Calculated results with some random noise added

- monoclinic HfO2 (space group P21/c), W at a site normally held by Hf and substitutional Sr on the Hf site side by side: approximate HSE06 transition level above valence band (-2/-3) 4.84 eV